Approximate values from a learned model for real and hypothetical materials:

Compound	Space group	System	Method	Remark	Formation energy with the Fermi level at midgap [eV]
rhombohedral K4CdSbAs	R3m, no. 160	point defect As_i, in the growth that favours it most	ML-r2SCAN+rVV10 with HSE06 band edges	further charges may be stable	1.01
cubic ZnRh2Se4	Fd-3m, no. 227	point defect As_Se, in the growth that favours it most	ML-r2SCAN with HSE06 band edges	further charges may be stable	0.90
cubic Sm3Au3Bi4	I-43d, no. 220	point defect H_i, in the growth that favours it most	ML-r2SCAN+rVV10 with HSE06 band edges	further charges may be stable	1.46
monoclinic BaCa3Al2Ga6O16	Pc, no. 7	point defect Ba_i, in the growth that favours it most	ML-r2SCAN with HSE06 band edges	further charges may be stable	1.17
AlTaO4	C2/m	Si on Al's site, in the growth that favours it most	ML-r2SCAN with HSE06 band edges	further charges may be stable	-0.46
trigonal Mg2ZnP2	P3m1, no. 156	point defect Eu_Zn, in the growth that favours it most	ML-r2SCAN with HSE06 band edges	further charges may be stable	2.16
triclinic HfTiO4	P-1, no. 2	point defect Ti_Hf, in the growth that favours it most	ML-r2SCAN with HSE06 band edges	further charges may be stable	0.63
Sr2Si	Pnma	Li on Sr's site, in the growth that favours it most	ML-r2SCAN with HSE06 band edges	further charges may be stable	0.70